Estimated by a model fitted to DFT

RbSmSe₂(101̄4) grown on ZrCoBi(110) / ML-predicted r²SCAN+rVV10 / work of separation (WoS): 0.97 J/m²
TiSi₂(010) [Cmcm] grown on ScAlN₂(110) [wurtzite (10-10)] / ML-predicted r²SCAN+rVV10 (remark: this method failed a lab check: work of separation) / work of separation (WoS): 2.09 J/m²
RuO₂(100) grown on Cu₂CdSnTe₄(001) / ML-predicted r²SCAN+rVV10 (remark: this method failed a lab check: work of separation) / work of separation (WoS): 0.57 J/m²
Ge(100) grown on InGaP₂(001) [zincblende (100)] / ML-predicted r²SCAN+rVV10 / work of separation (WoS): 1.7 J/m²
ZnGa₂Te₄(100) grown on MgSiAs₂(101) / ML-predicted r²SCAN+rVV10 / work of separation (WoS): 0.54 J/m²
Nb(100) grown on HfRu(111) / ML-predicted r²SCAN+rVV10 / work of separation (WoS): 4.7 J/m²
Hf₅Ge₃(101̄0) grown on Ag₂SO₄(011) / ML-predicted r²SCAN+rVV10 (remark: this method failed a lab check: work of separation) / work of separation (WoS): 2.79 J/m²
Fm-3m LiCl(100) on P-3m1 La2O2Se(01-11) / ML-predicted r²SCAN+rVV10 / work of separation (WoS): 0.44 J/m²
NbO(100) grown on As₂Se₃(010) / ML-predicted r²SCAN+rVV10 (remark: this method failed a lab check: work of separation) / work of separation (WoS): 2.31 J/m²
Co₂MnSi(110) grown on V₂Se₉(110) / ML-predicted r²SCAN+rVV10 (remark: this method failed a lab check: work of separation) / work of separation (WoS): 1.84 J/m²
Pm-3m VIr3(111) on Fm-3m Rh2P(111) / ML-predicted r²SCAN+rVV10 / work of separation (WoS): 3.51 J/m²
F-43m GaAs(100) on F-43m AlAs(100) / ML-predicted r²SCAN+rVV10 / work of separation (WoS): 2.37 J/m²